Approximate values from a learned model for real and hypothetical materials:

Compound & Theory & Remark & Zero-frequency dielectric constant \\
\hline
amorphous Si86Y14 oxynitride with 29% N & ML-DFT (r2SCAN) & a learned potential made the glass & 7.03 \\
amorphous tantalum titanium aluminum oxynitride (Ta0.77Ti0.14Al0.09O1.17N0.78) & ML-DFT (r2SCAN) & a learned potential made the glass & 24.2 \\
amorphous silicon lutetium oxynitride (Si0.68Lu0.32O0.455N0.923) & ML-DFT (r2SCAN) & a learned potential made the glass & 11.2 \\
amorphous B32Si29Y24W15 oxynitride with 5% N & ML-DFT (r2SCAN) & a learned potential made the glass & 8.1 \\
Ga–Ni glass (59 at.% Ga and 41 at.% Ni, 1.760 g/cc) & ML-DFT (r2SCAN) & a learned potential made the glass & 15.5 \\
amorphous aluminum indium oxynitride (Al0.79In0.21O0.6N0.6) & ML-DFT (r2SCAN) & a learned potential made the glass & 11.4 \\
amorphous silicon-carbon (67 at.% Si and 33 at.% C, 1.810 g/cc) & ML-DFT (r2SCAN) & a learned potential made the glass & 12.7 \\
amorphous YBZrOx (Y:B:Zr = 77:19:4) & ML-DFT (r2SCAN) & a learned potential made the glass & 16.6 \\
amorphous Si90Hf10 oxide & ML-DFT (r2SCAN) & a learned potential made the glass & 4.46 \\
amorphous Zr–C–N–H (21 at.% Zr, 7 at.% C, 7 at.% N and 65 at.% H, 2.273 g/cc) & ML-DFT (r2SCAN) & a learned potential made the glass & 16.5 \\
amorphous Hf0.63La0.32Zr0.05Ox & ML-DFT (r2SCAN) & a learned potential made the glass & 21.4 \\
amorphous AlHfZrOx (Al:Hf:Zr = 84:10:6) & ML-DFT (r2SCAN) & a learned potential made the glass & 10.5 \\